Machine-learning estimates for real and hypothetical materials (not calculations).

ML-DFT-r2SCAN gives TlAsS<sub>2</sub>O<sub>8</sub> (R-3, rhombohedral) an ε(0) of 18.
ML-r2SCAN and r2SCAN+rVV10 gives Ba<sub>2</sub>ScInTe<sub>5</sub> (Amm2, orthorhombic) an ε(0) of 15.